Predictions of a model fitted to DFT for known or invented materials:

At the ML-r2SCAN+rVV10 with HSE06 band edges level, Pnma TiB(101) on Fm-3m Li3Sb(111) (remark: this method failed a lab check) shows an electron barrier height of 0.3 eV. According to ML-r2SCAN+rVV10 with HSE06 band edges, a Ti2GaN (0001)/BaMg2P2 (10-11) Schottky contact, fit 3 (remark: this method failed a lab check) has an electron barrier height of -0.1 eV. At the ML-r2SCAN+rVV10 with HSE06 band edges level, a dinickel germanide (100)/silica (110) [I-42d] Schottky contact (remark: this method failed a lab check) shows an electron barrier height of 3.8 eV. According to ML-r2SCAN+rVV10 with HSE06 band edges, a calcium (110)/barium magnesium tungstate (111) Schottky contact (remark: this method failed a lab check) has an electron barrier height of 0.2 eV. According to ML-r2SCAN+rVV10 with HSE06 band edges, a Nb3Au (110)/magnesium boron nitride (10-12) Schottky contact (remark: this method failed a lab check) has an electron barrier height of 0.4 eV. According to ML-r2SCAN+rVV10 with HSE06 band edges, a HfIr3 (110)/barium peroxide (001) Schottky contact (remark: this method failed a lab check) has an electron barrier height of 2.6 eV. According to ML-r2SCAN+rVV10 with HSE06 band edges, a copper germanide (100)/rubidium oxide (100) Schottky contact (remark: this method failed a lab check) has an electron barrier height of 2.1 eV. At the ML-r2SCAN+rVV10 with HSE06 band edges level, I4/mmm MoSi2(001) on I-42m Ag2BaGeS4(100), fit 2 (remark: this method failed a lab check) shows an electron barrier height of 1.1 eV. At the ML-r2SCAN+rVV10 with HSE06 band edges level, a palladium monotelluride (10-10)/barium selenide (100) Schottky contact (remark: this method failed a lab check) shows an electron barrier height of 1.8 eV. According to ML-r2SCAN+rVV10 with HSE06 band edges, Pm-3m SrTl(100) on Fm-3m NaF(100) (remark: this method failed a lab check) has an electron barrier height of 2.8 eV. According to ML-r2SCAN+rVV10 with HSE06 band edges, a Co2MnSn (111)/rhombohedral molybdenum disulfide (0001) Schottky contact (remark: this method failed a lab check) has an electron barrier height of 0.6 eV. According to ML-r2SCAN+rVV10 with HSE06 band edges, a silver (111)/antimony trisulfide (100) Schottky contact (remark: this method failed a lab check) has an electron barrier height of 0.3 eV. According to ML-r2SCAN+rVV10 with HSE06 band edges, a samarium (0001)/cadmium telluride (110) Schottky contact (remark: this method failed a lab check; 4f levels left out) has an electron barrier height of 0.0 eV. At the ML-r2SCAN+rVV10 with HSE06 band edges level, a platinum (100)/Si2CN4 (100) Schottky contact (remark: this method failed a lab check) shows an electron barrier height of 3.7 eV. According to ML-r2SCAN+rVV10 with HSE06 band edges, Fm-3m PtIn2(110) on I-42d ZnGeP2(101) (remark: this method failed a lab check) has an electron barrier height of 1.2 eV. At the ML-r2SCAN+rVV10 with HSE06 band edges level, a tin (110)/Ca3PN (100) Schottky contact, fit 3 (remark: this method failed a lab check) shows an electron barrier height of 1.1 eV.